According to ML-r2SCAN, shandite-type Ni$_3$In$_2$Se$_2$ has a product of resistivity and electron mean free path along the least favourable axis of 23 ×10⁻¹⁶ Ω m².
At the ML-r2SCAN level, SrNi2OsGe (space group Pmmn) shows a product of resistivity and electron mean free path along the least favourable axis of 64 ×10⁻¹⁶ Ω m².
According to ML-r2SCAN, Hf$_3$Sc$_5$CoSn$_2$Ir$_{21}$ (space group Fmm2) has a product of resistivity and electron mean free path along the least favourable axis of 38 ×10⁻¹⁶ Ω m².
At the ML-r2SCAN level, La$_2$CuBC$_2$ (space group C222$_1$) shows a product of resistivity and electron mean free path along the least favourable axis of 53 ×10⁻¹⁶ Ω m².
At the ML-r2SCAN level, AlNb$_{14}$Rh (space group P4/mmm) shows a product of resistivity and electron mean free path along the least favourable axis of 10 ×10⁻¹⁶ Ω m².
According to ML-r2SCAN, Sr$_2$Cu$_3$GaMg$_4$ (space group P2/m) has a product of resistivity and electron mean free path along the least favourable axis of 27 ×10⁻¹⁶ Ω m².
At the ML-r2SCAN level, Ti$_4$RhH$_5$ (space group Aea2) shows a product of resistivity and electron mean free path along the least favourable axis of 25 ×10⁻¹⁶ Ω m².
At the ML-r2SCAN level, Ba$_2$FeIn (space group Amm2) shows a product of resistivity and electron mean free path along the least favourable axis of 94 ×10⁻¹⁶ Ω m².
At the ML-r2SCAN level, Mg3Cu8Ag (space group Pmma) shows a product of resistivity and electron mean free path along the least favourable axis of 11 ×10⁻¹⁶ Ω m².
At the ML-r2SCAN level, Ca2FeIr3Si4 (space group P-4m2) shows a product of resistivity and electron mean free path along the least favourable axis of 43 ×10⁻¹⁶ Ω m².
At the ML-r2SCAN level, Ba$_7$MgCu$_2$Sn$_7$ (space group Cmmm) shows a product of resistivity and electron mean free path along the least favourable axis of 189 ×10⁻¹⁶ Ω m².
According to ML-r2SCAN, Pd$_4$PbSb$_3$ (space group P4$_1$) has a product of resistivity and electron mean free path along the least favourable axis of 21 ×10⁻¹⁶ Ω m².
According to ML-r2SCAN, La$_7$Pd$_2$Hf (space group P4/mbm) has a product of resistivity and electron mean free path along the least favourable axis of 29 ×10⁻¹⁶ Ω m².
At the ML-r2SCAN level, AuCoMgCu (space group Pmmm) shows a product of resistivity and electron mean free path along the least favourable axis of 20 ×10⁻¹⁶ Ω m².
At the ML-r2SCAN level, YCo$_2$Al$_2$ (space group I4/mmm) shows a product of resistivity and electron mean free path along the least favourable axis of 24 ×10⁻¹⁶ Ω m².
At the ML-r2SCAN level, La2AlSi (space group Amm2) shows a product of resistivity and electron mean free path along the least favourable axis of 77 ×10⁻¹⁶ Ω m².
According to ML-r2SCAN, Hf$_4$Os$_2$PTe (space group P-6m2) has a product of resistivity and electron mean free path along the least favourable axis of 33 ×10⁻¹⁶ Ω m².
At the ML-r²SCAN+rVV10 level, CaAsN (space group C2/m) shows a product of resistivity and electron mean free path along the least favourable axis of 214 ×10⁻¹⁶ Ω m².
At the ML-r2SCAN level, TiW2B2 (space group P4/mbm) shows a product of resistivity and electron mean free path along the least favourable axis of 26 ×10⁻¹⁶ Ω m².
At the ML-r2SCAN level, Nb$_2$SnS$_5$ (space group C2/m) shows a product of resistivity and electron mean free path along the least favourable axis of 185 ×10⁻¹⁶ Ω m².
According to ML-r2SCAN, Sr$_2$Pd$_{12}$As$_7$ (space group P-3) has a product of resistivity and electron mean free path along the least favourable axis of 28 ×10⁻¹⁶ Ω m².
According to ML-r2SCAN, NaSrCd2F8 (space group P1) has a product of resistivity and electron mean free path along the least favourable axis of 188 ×10⁻¹⁶ Ω m².
According to ML-r2SCAN, Pr5Sn3 (space group P4/ncc) has a product of resistivity and electron mean free path along the least favourable axis of 64 ×10⁻¹⁶ Ω m².
At the ML-r2SCAN level, Sr2Cr3Mg5 (space group Cmc21) shows a product of resistivity and electron mean free path along the least favourable axis of 69 ×10⁻¹⁶ Ω m².
According to ML-r2SCAN, Sr2Pd3GeAs4 (space group P-4m2) has a product of resistivity and electron mean free path along the least favourable axis of 68 ×10⁻¹⁶ Ω m².
According to ML-r2SCAN, Ca$_2$IrSn$_8$ (space group P4/mmm) has a product of resistivity and electron mean free path along the least favourable axis of 37 ×10⁻¹⁶ Ω m².
At the ML-r2SCAN level, Sr8YGa2 (space group Cm) shows a product of resistivity and electron mean free path along the least favourable axis of 130 ×10⁻¹⁶ Ω m².
At the ML-r2SCAN level, Ba$_2$CaSn$_3$PdAu (space group Cmce) shows a product of resistivity and electron mean free path along the least favourable axis of 64 ×10⁻¹⁶ Ω m².
At the ML-r2SCAN level, Mg$_2$RhAu$_5$B$_2$ (space group R3m) shows a product of resistivity and electron mean free path along the least favourable axis of 21 ×10⁻¹⁶ Ω m².
According to ML-r2SCAN, DyMg$_2$Sc$_4$V$_9$Sn$_2$ (space group Pmm2) has a product of resistivity and electron mean free path along the least favourable axis of 69 ×10⁻¹⁶ Ω m².
At the ML-r2SCAN level, Ca$_5$InAl$_2$ (space group I4/mcm) shows a product of resistivity and electron mean free path along the least favourable axis of 40 ×10⁻¹⁶ Ω m².
According to ML-r2SCAN, SmGdAlCo$_2$Ag (space group P4bm) has a product of resistivity and electron mean free path along the least favourable axis of 36 ×10⁻¹⁶ Ω m².